Surrogate-model predictions for materials that may not exist.

## (112)-oriented Ir2Co5 surface in C2/m
ML-BEEF-vdW, on RPBE's structures results
E_ads(O) from BEEF-vdW: 0.05 eV

## diamond(100) contacted by HfGe
ML-r2SCAN meta-GGA results
interfacial energy γ: 3.29 J/m²

## Mn13Tl3 in Pmm2
ML-r2SCAN meta-GGA results
bulk modulus K: 65 GPa

## (010)-oriented C8H8Cl2O4S surface in Pmn2_1, from the bulk band edges
ML-HSE06 hybrid DFT results
ionization energy: 6.65 eV